However they are worded, all statements below give machine-learned estimates of the named method's results, not calculations or measurements. Some random noise has been added.

Note that the ML-predicted HSE06 defect-defect binding energy for Al2O3 (R-3c) containing the F_O substitutional defect and an interstitial Ti atom as nearest neighbours (remark: all defects neutral) is about -0.60 eV.
The pair binding energy for a single N interstitial next to interstitial Cu in BeO (remark: all defects neutral), according to ML-predicted HSE06, is 5.7 eV.
This section concerns an extra Mo atom between lattice sites as a nearest neighbour of interstitial Nb in monoclinic ZrO2, whose pairing energy (isolated neutral defects minus neutral pair, positive if bound) in ML-predicted HSE06 is about 0.8 eV.
Modelling one Mn atom in an interstitial position adjacent to the Zn_i defect in TiO2 (P42/mnm) (remark: all defects neutral) with ML-predicted HSE06, one finds that the pairwise binding energy is 0.2 eV.
If ML-predicted HSE06 is used for the nearest-neighbour configuration of one Ti atom in place of a host Hf atom and C at a site normally held by Hf in monoclinic HfO2, the resulting neutral-pair binding energy (positive when the pair is more stable than its separate neutral parts) is 0.33 eV.
For substitutional C on the B site as a nearest neighbour of N at a site normally held by As in zinc-blende BAs, the binding energy (energy released when two neutral defects form a neutral pair) expected from ML-predicted HSE06 is 1.09 eV.
In the ML-predicted HSE06 description of Na on the Ca sublattice and Br substituting for F in adjacent positions in the fluorite CaF2 lattice, the binding energy (energy released when two neutral defects form a neutral pair) is about 1.35 eV.
